ML estimates for possibly hypothetical materials.

* tetragonal In2TiSe4 (space group #82): ML-r2SCAN+rVV10 bulk modulus 30 GPa
* In0.5625Al0.25Ga0.1875As/InGaP (In fraction 0.9375) interface, (001) orientation, at the in-plane lattice constant of InP: ML-HSE06+SOC (remark: this method failed a lab check) barrier height for holes going from In0.5625Al0.25Ga0.1875As to In0.9375Ga0.0625P 0.3 eV
* Ba2SnS3F2 (space group Pnma): ML-DFT-HSE06 predicted energy band gap 3.5 eV
* a-Si29.6Y4.4O65.9: ML-r2SCAN+rVV10 (remark: a learned potential made the glass) gravimetric density 2.6 g/cc
* tetragonal VBrF2 (space group #123): ML-r2SCAN+U effective mass of holes 2.9 m₀
* BaSnO3/SrZr0.25Hf0.75O3 interface, (001) orientation, at the in-plane lattice constant of SrTiO3: an ML model of a dielectric-dependent hybrid+SOC (remark: this method failed a lab check) barrier height for holes going from BaSnO3 to SrZr0.25Hf0.75O3 -0.2 eV
* W (110)/RhSi (001) stack: ML-r2SCAN+rVV10 (remark: this method failed a lab check) work of separation 4.4 J/m²
* monoclinic Pd(SO3)2 (space group #14), O self-interstitial (O_i), in the growth that favours it most: ML-r2SCAN with HSE06 band edges (remark: further charges may be stable) ΔHf (EF = E_VBM + Eg/2) 1.6 eV